Estimated by a model fitted to DFT

Rh(111) on top of CaCl₂(110) by ML-r2SCAN+rVV10 (remark: this method failed a lab check: work of separation) → work of separation 0.57 J m⁻²